Rough figures, taken from calculations and perturbed at random

wurtzite AlN, Ge on Al's site next to a vacancy of Al
functional: approximate HSE06
ε(0/-1) above the valence band maximum: 1.74 eV

silicon, C at a site normally held by Si adjacent to Bi on the Si sublattice
functional: approximate HSE06
transition level above valence band (+1/0): 0.37 eV

HfSiO4 (I41/amd), substitutional P on the Si site with a vacancy left by a missing Hf atom as its nearest neighbour
functional: approximate HSE06
remark: the host may rearrange around P_Si–v_Hf(+2); the host may rearrange around P_Si–v_Hf(+1); P_Si–v_Hf can rearrange into a lower defect
thermodynamic +2/+1 level above the valence band: 0.41 eV

wurtzite GaN, carbon in place of one nitrogen atom paired with a P_N substitution
functional: approximate HSE06
thermodynamic charge transition level (0/-1) from the valence band: 1.55 eV